Learned estimates of DFT results for possibly hypothetical materials (not first-principles results).

ML-DFT-PBEsol run on tetragonal La2VZnN in P4/mmm finished: μ0M = 0.081 T
ML-DFT-r2SCAN run on orthorhombic VGe6Te3AsSe4 in P2_12_12_1 finished: μ0M = 0.009 T
ML-r2SCAN+U run on BaCrMoO4 in Pmmn finished: μ0M = 0.001 T
ML-r2SCANh run on triclinic Zn8CrGe7N16 in P1 finished: μ0M = 0.056 T
ML-DFT-r2SCAN run on tetragonal YZn2MoO6 in I4_1/acd finished: μ0M = 0.042 T
ML-DFT-r2SCAN run on tetragonal BaNi2P2 in I4/mmm finished: μ0M = 0.044 T
ML-r2SCAN+U run on triclinic ScTi2Mn2Cu2O10 in P-1 finished: μ0M = 0.126 T
ML-DFT-r2SCAN run on orthorhombic ZnBiFeB2O7 in Cmm2 finished: μ0M = 0.000 T